Estimates from a network trained on simulations for materials that may not exist (not calculations)

| Compound | Space group | Theory | ρ·λ [×10⁻¹⁶ Ω m²] |
|---|---|---|---|
| Sr6IrCu2 | P-62m | ML-r2SCAN+rVV10 | 44 |
| Mg2Ga9 | C2/m | ML-DFT (r2SCAN) | 10 |
| NiAl3Ge3 | R-3m | ML-DFT (r2SCAN) | 25 |
| FeCo7Mo4W16 | P-3m1 | ML-DFT (r2SCAN) | 16 |